Estimated by a model fitted to DFT

Q: What does surrogate HSE06 give for a complex of Al at a site normally held by Ge and the F_Ge substitutional defect at nearest-neighbour separation in SiGe, ordered as zinc blende (the real alloy is random)?
A: The binding energy (positive if they attract) (Fermi level at the conduction band's bottom) is 0.37 eV.

Task: estimate the ML-HSE06 result for Mo on In's site next to S on O's site in bixbyite In2O3.
Answer: defect-pair binding energy for Mo_In(+3) + S_O(+2) → Mo_In–S_O(+5) -1.63 eV

Task: estimate the ML-predicted HSE06 result for one Cu atom in place of a host Zn atom and Hf substituting for Zn on neighbouring sites in wurtzite ZnO.
Answer: charge-neutral pair binding energy 0.81 eV

Task: estimate the ML-estimated HSE06 result for a complex of Al on the La site and C in place of one La atom in A-La2O3.
Answer: fixed-charge binding energy for Al_La(+1) + C_La(+4) → Al_La–C_La(+5) 0.27 eV

Q: What does ML-estimated HSE06 give for the Au_C-P_C complex in 3C-SiC (F-43m)?
A: The pair binding energy (Au_C(-1) + P_C(+1) → Au_C–P_C(0)) is 0.54 eV.

Q: What does ML-estimated HSE06 give for Zr on W's site next to interstitial F in 2H-WSe2 (P63/mmc)?
A: The binding energy with pair and constituents neutral is 0.54 eV.

Q: What does ML-HSE06 give for Ta substituting for Mo next to a Na_i interstitial in molybdenite (MoS2) (P63/mmc)?
A: The neutral complex dissociation energy is 1.82 eV.

Q: What does ML-estimated HSE06 give for a nearest-neighbor pair of a chromium atom at an interstitial site and phosphorus substituting for nitrogen in bulk hexagonal BN?
A: The binding energy of the neutral pair is 1.66 eV.

Q: What does ML-estimated HSE06 give for a vacant In site directly beside a single Hf atom replacing Zn in crystalline InGaZnO4, with Ga and Zn ordered in rows?
A: The energy gain upon Hf_Zn(+2) + v_In(-3) → Hf_Zn–v_In(-1) is 2.07 eV.

Q: What does ML-HSE06 give for Si substituting for N next to a F interstitial in wurtzite GaN (P63mc)?
A: The binding energy of the +5 complex is 3.55 eV.

Q: What does ML-estimated HSE06 give for N substituting for O directly beside Br on the O sublattice in low quartz (SiO2)?
A: The binding energy (positive if they attract) (between neutral defects) is 3.9 eV.

Q: What does ML-HSE06 give for the nearest-neighbour pair of F at a site normally held by O and an extra C atom between lattice sites in quartz-type GeO2?
A: The fixed-charge binding energy (q = +1) is 1.98 eV.

Q: What does ML-estimated HSE06 give for nitrogen in place of one oxygen atom beside a hafnium atom occupying a copper site in cuprite Cu2O?
A: The binding energy (positive if they attract) (Hf_Cu(+1) + N_O(-1) → Hf_Cu–N_O(0)) is 0.96 eV.

Q: What does estimated HSE06 give for the Ga_Sn-Ta_Sn pair in alpha-SnO (P4/nmm)?
A: The binding energy evaluated at the valence band's top is -0.08 eV.

Task: estimate the ML-estimated HSE06 result for Zr occupying one Si site and the C_N substitutional defect side by side in β-Si3N4.
Answer: energy lowering upon pairing, C_N(-1) + Zr_Si(-1) → C_N–Zr_Si(-2) -1.01 eV

Task: estimate the ML-estimated HSE06 result for Mn on Zn's site next to interstitial S in zinc-blende ZnS (F-43m).
Answer: binding energy (positive if they attract) (between neutral defects) 0.74 eV

Q: What does ML-estimated HSE06 give for W at a site normally held by Al and substitutional Ga on the Al site side by side in zinc-blende AlAs?
A: The neutral-state association energy is 0.05 eV.

Q: What does ML-estimated HSE06 give for the Fe_Ga-Na_i complex in zinc-blende GaAs?
A: The binding energy evaluated at the valence band's top is 0.15 eV.

Task: estimate the ML-estimated HSE06 result for substitutional In on the Ga site paired with a vacancy on the Ga sublattice at nearest-neighbour distance in zinc-blende GaP.
Answer: binding energy (positive if they attract) (In_Ga(0) + v_Ga(-2) → In_Ga–v_Ga(-2)) 0.16 eV

Task: estimate the surrogate HSE06 result for an extra, interstitial Cr atom beside a Cl atom occupying a Te site in zinc-blende ZnTe.
Answer: complex binding energy for total charge +1 0.48 eV

Task: estimate the estimated HSE06 result for the Ti_Zr-Co_i pair in Hf0.5Zr0.5O2 in hafnia's polar orthorhombic form, with Hf and Zr in alternate (001) planes.
Answer: binding energy, neutral complex from neutral partners 0.99 eV

Task: estimate the ML-predicted HSE06 result for Cl on As's site next to Si on In's site in CuAu-I ordered InGaAs2 (an ordered alloy).
Answer: binding energy (positive if they attract) (Cl_As(+2) + Si_In(+1) → Cl_As–Si_In(+3)) -0.7 eV

Q: What does surrogate HSE06 give for a nearest-neighbor pair of substitutional Cr on the Si sublattice and substitutional Ag on the Si sublattice in Si-I?
A: The binding energy (attraction positive) for Ag_Si(0) + Cr_Si(+1) → Ag_Si–Cr_Si(+1) is 1.32 eV.

Q: What does ML-estimated HSE06 give for the nearest-neighbour configuration of Sc on the Al sublattice and one Be atom in place of a host Al atom in wurtzite AlN (P63mc)?
A: The binding energy, neutral complex from neutral partners is 0.12 eV.

Q: What does ML-predicted HSE06 give for the Li_Y-K_i pair in cubic Y2O3 (Ia-3)?
A: The binding energy (positive if they attract) (Li_Y(0) + K_i(+1) → Li_Y–K_i(+1)) is 0.95 eV.

Task: estimate the ML-HSE06 result for Se occupying one O site directly beside substitutional Si on the O site in monoclinic Ga2O3.
Answer: fixed-charge binding energy for Se_O(0) + Si_O(-2) → Se_O–Si_O(-2) 0.33 eV

Task: estimate the ML-estimated HSE06 result for Al occupying one Mg site immediately neighbouring an extra Mn atom between lattice sites in rock-salt MgO.
Answer: binding energy (positive if they attract) (Al_Mg(+1) + Mn_i(0) → Al_Mg–Mn_i(+1)) 0.3 eV

Q: What does ML-estimated HSE06 give for the N_O substitutional defect directly beside a single Lu atom replacing Sn in rutile SnO2?
A: The binding energy (positive if they attract) (Fermi level at the valence band's top) is 1.84 eV.

Task: estimate the ML-HSE06 result for Te on O's site next to interstitial F in baddeleyite (ZrO2).
Answer: complex binding energy for total charge +3 2.32 eV

Q: What does estimated HSE06 give for interstitial O and a single O interstitial side by side in germanium?
A: The pair binding energy for a Fermi level at the conduction band's bottom is 0.6 eV.

Task: estimate the ML-predicted HSE06 result for Al on the Ti sublattice and one Mn atom in an interstitial position on neighbouring sites in rutile TiO2 (P42/mnm).
Answer: binding energy evaluated at the host's own trapped hole's level 0.5 eV

Q: What does ML-estimated HSE06 give for the Ca_B-Ni_i complex in cubic BAs (F-43m)?
A: The stabilization energy of the pair in Ca_B(0) + Ni_i(0) → Ca_B–Ni_i(0) is 0.51 eV.